Surrogate-model predictions

According to ML-estimated r²SCAN+rVV10, Fm-3m KCl(100) on Pnma TcP3(100) has an interface separation energy of 0.27 J/m^2.

According to ML-estimated r²SCAN+rVV10, the WN(0001) (P6̄m2)/MgF₂(100) (P4₂/mnm) interface (remark: this method failed a lab check: work of separation) has an interface separation energy of 0.64 J/m^2.